Neural-network predictions for materials that may not exist (not calculations)

[ML-r²SCAN+U, with HSE06's ε∞] monoclinic AlTaO₄ [P2₁/c]: static k value = 44
[ML-r²SCAN] orthorhombic CdTiO₃ [Pmc2₁]: static k value = 83
[ML-r²SCAN and HSE06] triclinic Er₂Cu(SeO₄)₂(TeO₃)₂ [P1̄]: static k value = 9
[ML-r²SCAN and r²SCAN+rVV10] monoclinic MgCd₂S₃ [P2₁/m]: static k value = 9
[ML-r²SCAN] tetragonal LaSnSbO₆ [P4₂nm]: static k value = 14
[ML-r²SCANh] monoclinic CaMgSe₂ [Cm]: static k value = 11
[ML-r²SCAN+U and HSE06] orthorhombic Pr₂CoO₄ [Cmce]: static k value = 30
[ML-r²SCAN] triclinic Li₁₀Ca₅Si₃Ge₂Se₂₀ [P1̄]: static k value = 13
[ML-r²SCANh] triclinic Cs₂GeO₂ [P1̄]: static k value = 9
[ML-r²SCAN and HSE06] KO3 [P21/c]: static k value = 5.1
[ML-r²SCAN and r²SCAN+rVV10] tetragonal Mg₂HgTe₃ [I4̄m2]: static k value = 11
[ML-r²SCAN and r²SCAN+rVV10] rhombohedral Cs₅AgBi₂ [R3̄m]: static k value = 13